Learned estimates of DFT results for materials that may not exist.

At the ML-r²SCAN level, FeCoNi (211) (P4/mmm) shows a surface energy per unit area of 2.58 J/m².

At the ML model of a dielectric-dependent hybrid + spin-orbit coupling level, the NaTaO₃/CaₓPb₁₋ₓSnO₃ (x = 0.5) interface, (001) orientation, at the in-plane lattice constant of NdScO₃ (remark: this method failed a lab check) shows a band offset CBM(Ca₀.₅Pb₀.₅SnO₃) − CBM(NaTaO₃) of 0.07 eV.

According to ML-r2SCAN+rVV10 with HSE06 band edges, a film of V(110) on Mg-terminated KMgF₃(001) (cubic perovskite structure) has a Schottky barrier height for electrons of 3.47 eV.

According to ML-r2SCAN+rVV10, a film of orthorhombic Cu₃Sn(001) on tetragonal CuGaSe₂(110) (remark: this method failed a lab check) has a work of separation of 0.81 J/m².

At the ML-r²SCAN level, amorphous Co73P13Ta7Cr7 (remark: a learned potential made the glass; the modulus is about 15% above a fully relaxed glass's) shows an E of 164 GPa.

According to an ML model of the study of adsorption in HSE06+D4 (starting from r2SCAN's structures), dimolybdenum phosphide (011) (Pnma) has an adsorption energy E_ads of CO calculated using HSE06 with the D4 dispersion correction of -2.25 eV.

According to ML-r²SCAN, Sn₁₅TiO₃₂ (001) (Fmmm) has a surface energy per unit area of 1.41 J/m².

At the ML-r²SCAN level, Li₆Be₈O₁₁ (P1̄) shows a high-frequency relative permittivity of 2.70.

At the ML-r²SCAN level, YCaGa₂ (112) (Pnma) shows a surface energy per unit area of 0.98 J/m².

At the ML-r2SCAN+rVV10 level, a film of Hf(0001) on ZrSi(210) (FeB structure) (remark: this method failed a lab check) shows a work of separation of 3.45 J/m².

At the ML-r²SCAN level, Ga2Pd2NiGeSb (Pmn21) shows a bulk modulus B0 of 118 GPa.

At the ML-r²SCAN level, BiTiO₄ (P1̄) shows an estimated VBM–CBM gap of 1.24 eV.

According to ML-r²SCAN, NaLi₁₀Ru₂O₁₀ (C2/m) has an E_form of -1.84 eV/atom.

At the ML-r2SCAN+rVV10 with HSE06 band edges level, the cubic RbF(100)/cubic ZnSe(110) interface shows a band offset VBM(RbF) − VBM(ZnSe) of -2.24 eV.

According to ML-HSE06, the point defect Ge_Sb in half-Heusler DyPtSb (remark: further charges may be stable; 4f levels left out) has an acceptor level (0/-1) above Ev of 0.00 eV.

At the ML-r²SCAN level, In3Ru on amorphous HfSiO4 (remark: a learned potential made the glass; this method failed a lab check) shows an effective metal work function of 4.19 eV.

According to ML-r²SCAN, LaRuRh (305) (Imma) has a workfunction of 3.13 eV.

According to ML-r²SCAN, HfAs(PO₄)₃ (R3c) (300 K) has a κL (isotopically pure) of 1.43 W m-1 K-1.

At the ML-r2SCAN with HSE06 band edges level, the point defect Sb_Ge in Al₆Ge₅ (R3̄c) (remark: further charges may be stable) shows a donor level (+1/0) above Ev of 0.83 eV.

At the ML-r²SCAN level, PdTaGa (F-43m) shows a low-frequency dielectric constant of 29.8.

According to ML-r2SCAN with HSE06's shift, melt-quenched amorphous Ba₂₃.₅Zr₁₇.₇O₅₈.₈ (remark: a learned potential made the glass; this method failed a lab check) has an estimated optical band gap (Tauc) of 4.93 eV.

At the ML-r²SCAN level, Ag₅Te₄ (Pmm2) shows a bulk modulus B0 of 39.8 GPa.

At the ML-r2SCAN with HSE06's shift level, melt-quenched amorphous Al₁₄.₅Mg₁₃.₆Si₁₀.₈Sr₈O₂₉.₈N₂₃.₄ (remark: a learned potential made the glass; this method failed a lab check) shows an estimated optical band gap (Tauc) of 4.05 eV.

At the ML-HSE06 on a learned potential's paths level, Vac_Mo migration in rubidium tetraperoxomolybdate(VI) (P2₁/c) (ion charge: 2, path: the easiest) shows an activation barrier for hopping of 1.71 eV.

According to ML-r2SCAN with HSE06 band edges, the point defect Nb_Lu in lutetium orthoniobate (P2/c) (remark: further charges may be stable) has an acceptor level (0/-1) above Ev of 4.42 eV.

At the ML-DD-RSH-CAM level, the point defect Cr_Ta in aluminum orthotantalate (C2/m) (remark: further charges may be stable) shows an acceptor level (0/-1) above Ev of 2.45 eV.

At the ML-HSE06 level, Li₅AlTe₄ (103) (Pmmn) (from the bulk band edges) shows a VBM depth below vacuum of 5.45 eV.

At the ML-r2SCAN+U level, CuNiHfO4 (P2/c) shows an estimated VBM–CBM gap of 1.24 eV.

According to an ML model of a dielectric-dependent hybrid + spin-orbit coupling, the SrₓPb₁₋ₓHfO₃ (x = 0.5)/BaₓPb₁₋ₓTiO₃ (x = 0.5) interface, (001) orientation, at the in-plane lattice constant of PbSnO₃ (remark: this method failed a lab check) has a band offset CBM(Ba₀.₅Pb₀.₅TiO₃) − CBM(Sr₀.₅Pb₀.₅HfO₃) of -1.69 eV.

According to ML-r²SCAN, Zr₅Si₄N (101̄4) (R3̄m) has a workfunction of 3.75 eV.

At the ML-r²SCAN level, Ba₆HfZrO₁₀ (010) (Cm) shows a VBM depth below vacuum of 3.46 eV.

At the ML-HSE06 + spin-orbit coupling level, In0.75Al0.25As0.875Sb0.125/InP on In0.375Ga0.625Sb(001) (remark: this method failed a lab check) shows a band offset VBM(In₀.₇₅Al₀.₂₅As₀.₈₇₅Sb₀.₁₂₅) − VBM(InP) of 0.23 eV.